formula; symmetry; system; functional; remark; result
SrMg2Sb2; P-3m1; O(Sb); ML-DFT-HSE06; further charges may be stable; (1+/0) thermodynamic transition level above the valence band edge 0.95 eV
Ca2NiIr3Si4; P-4m2; -; ML-DFT-r2SCAN; -; unscreened plasma frequency 4.02 eV
Na3LiAl4Te8; P-4; -; ML-HSE06 with spin-orbit coupling where it matters, averaged at 300 K, over all directions; -; average effective mass of holes with the HSE06 hybrid functional 1.00 m_e
Sc6SO12; R-3; at 300 K; ML-DFT-r2SCAN; -; κ_lat without phonon-isotope scattering 6.5 W m⁻¹ K⁻¹
silver hexafluoroantimonate; R-3; -; ML-DFT-HSE06; -; predicted VBM–CBM gap 3.78 eV
GaAsP (P content 25%)/AlGaAs (Al content 75%), strained to GaAs0.25P0.75 (110); -; -; ML-HSE06 + SOC; this method failed a lab check; valence-band edge of GaAs0.75P0.25 above that of Al0.75Ga0.25As 0.28 eV
Al (111) bonded to W2C (101); -; -; ML-r²SCAN+rVV10; this method failed a lab check; interfacial cleavage energy 3.41 J/m²
a-SiO2/(Cs,Sr)Ox/a-HfO2 (Cs:Sr = 75:25 in the interlayer); -; -; ML-DFT-r2SCAN; "a learned potential made the glass; this method failed a lab check; the HfO2 is largely crystalline"; Vt shift -2.056 V
ScRe3Si4RuRh7; R3; -; ML-DFT-r2SCAN; -; modulus of rigidity 91 GPa
NbMo4Se10; P1; -; ML-r²SCAN+rVV10; -; modulus of rigidity 29.9 GPa
Cs2KMoF6; Fm-3m; -; ML-r²SCAN+U; -; electron effective mass m* 0.50 m_e
InGa3N4 (010) [wurtzite (11-20)] contacted by Sn (100); -; -; ML-r²SCAN+rVV10 with HSE06 band edges; this method failed a lab check; barrier height ΦBn 0.31 eV